rhombohedral RbInS2 [R-3m], native S interstitial, at the allowed chemical potentials that minimize its formation energy
functional: ML-r2SCAN+rVV10 with HSE06 band edges
remark: further charges may be stable
formation energy (charge +2, Fermi level at VBM): -0.02 eV

monoclinic Bi4CdSe7 [Cm]
functional: ML-r2SCAN+rVV10 shifted to the HSE06 gap
birefringence Δn at 589 nm: 0.57